Compound; Method; Remark; Result
InₓGa₁₋ₓAs (x = 0.75)/In₀.₁₂₅Al₀.₁₈₇₅Ga₀.₆₈₇₅As heterostructure, (001) orientation, at the in-plane lattice constant of InP; ML-HSE06 + spin-orbit coupling; this method failed a lab check; VBM of In₀.₇₅Ga₀.₂₅As relative to In₀.₁₂₅Al₀.₁₈₇₅Ga₀.₆₈₇₅As 0.0 eV
GaAs0.75Sb0.25/GaAs0.75P0.25 on GaAs(001); ML-HSE06 + spin-orbit coupling; this method failed a lab check; VBM of GaAs₀.₇₅Sb₀.₂₅ relative to GaAs₀.₇₅P₀.₂₅ 0.5 eV